A fitted model's guesses (not calculations):

Calculations on Hf2Zr2Co17Sn5 (P4/mbm) with ML-DFT-r2SCAN yield a worst-axis resistivity scaling figure of merit ρ_0 × λ of 42.0 ×10⁻¹⁶ Ω m².

Calculations on Sc7Ga7Fe7TcPd (I-4) with ML-DFT-r2SCAN yield a Fermi-level density of states of 0.562 per eV per atom.

With ML-DFT-r2SCAN, we obtain for MnFeSi4 (C2/m) a worst-axis resistivity scaling figure of merit ρ_0 × λ of 78 ×10⁻¹⁶ Ω m².

Calculations on InKCl3 (#62) with ML-r2SCAN+rVV10 shifted to the HSE06 gap yield an E_onset (direct absorption, α = 1/μm) of 3.54 eV.

Calculations on the Sn2PaLiS5 (310) surface (#36) with ML-r2SCAN+rVV10 yield an isotropic part of the surface stress tensor (positive for tension) of 0.16 N/m.

With ML-DFT-r2SCAN, we obtain for Ba(OH)2 (P212121) a longitudinal e_max of 0.07 C/m².

Calculations on ZrRu2Si (#123) with ML-DFT-r2SCAN yield a σ_abs/V for a small spherical nanoparticle in water at λ = 400–700 nm of 7.90 μm²/μm³.

With ML-r2SCAN+rVV10 shifted to the HSE06 gap, we obtain for C20H16Cu2P4O21V8 (P-1) an α_direct at λ = 589 nm of 0.7 per μm.

With ML-DFT-r2SCAN, we obtain for GaZn2RhCa (#44) an imaginary part of the dielectric constant due to interband transitions at 5 eV of 5.09.

Calculations on Au3CoGe4 (R3) with ML-DFT-r2SCAN yield a magnetisation μ_0M of 0.009 T.

With ML-r2SCAN+rVV10, we obtain for V(110) on Hf-ended HfB2(0001) (aluminium diboride structure) (remark: this method failed a lab check) a θ_c of 52 deg.

With ML-DFT-r2SCAN, we obtain for Au2Ca2Ba (#127) a reflectivity at 633 nm of 65.1 %.

Calculations on Ba3GeAl3 (#223) with ML-DFT-r2SCAN yield an elastic constant C44 of 19.4 GPa.

Calculations on CaBaSb2Si2 (#13) with ML-DFT-r2SCAN yield a density of states at the Fermi energy including spin-orbit interaction of 0.136 per eV per atom.

Calculations on RhSbO4 (#14) with ML-r2SCAN+U shifted to the HSE06 gap yield a Δn (long-wavelength limit) of 0.161.

Calculations on RhAc2GeO6 (#14) with ML-DFT-r2SCAN yield a phonon band centre of 300 cm-1.

Calculations on ZnRb4P2 (#166) with ML-r2SCAN+SOC yield a SOC-induced valence-band spin splitting of 0.00 meV.

Calculations on LiPrGeO4 (Pnma) with ML-DFT-r2SCAN yield a Θ_D of 405 K.

With ML-DFT-r2SCAN, we obtain for Ti4MnRu2Sn (R-3m) an average sound velocity of 3.31 km s⁻¹.

With ML-DFT-r2SCAN, we obtain for Ca3Ir2Cu (P4/mmm) a resistivity–mean free path product along the best axis of 13.1 ×10⁻¹⁶ Ω m².

Calculations on Fr2UBr4F2 (C2/m) with ML-r2SCAN+U shifted to the HSE06 gap yield a n_∞ of 1.70.

Calculations on GaRh4MgSc2 (#123) with ML-DFT-r2SCAN yield a volume of 15.1 Å³ per atom.

Calculations on SnGeSi2 (#122) with ML-DFT-r2SCAN yield a maximum longitudinal piezoelectric voltage coefficient g_33* of 0 mV m/N.

With ML-r2SCAN+rVV10 with HSE06 band edges, we obtain for Fm-3m Pt(100) on top of C2/c SrAl4O7(110) (remark: this method failed a lab check) a Schottky barrier Φ_p of 2.78 eV.